Estimated by a model fitted to DFT

estimated DFT-HSE06 gives C replacing O adjacent to a native O interstitial in alpha-quartz silica (remark: shallow levels aren't counted) a transition level ε(-2/-4) measured from the VBM of 7.21 eV. ML-predicted DFT-HSE06 gives Mg replacing Hf adjacent to Sn replacing Hf in polar orthorhombic hafnium oxide (space group Pca21) (remark: shallow levels aren't counted) a transition level ε(-2/-4) measured from the VBM of 4.89 eV. ML-estimated DFT-HSE06 predicts that F on O's site next to interstitial Cl in ZrSiO4 (space group I41/amd) (remark: shallow levels aren't counted) has a transition level ε(+1/0) measured from the VBM of 3.11 eV. ML-estimated DFT-HSE06 predicts that Be replacing Si adjacent to H replacing Si in 4H-silicon carbide (remark: shallow levels aren't counted) has a transition level ε(-3/-4) measured from the VBM of 2.61 eV.